Surrogate-model predictions

| crystal | theory | interfacial work of separation [J m⁻²] |
|---|---|---|
| perovskite YScO₃(100) on rock-salt KF(100) | ML-estimated r²SCAN+rVV10 | 0.7 |
| tetragonal Mo₅Si₃(100) on ε-Cu₁₅Si₄(100) | ML-estimated r²SCAN+rVV10 | 4.1 |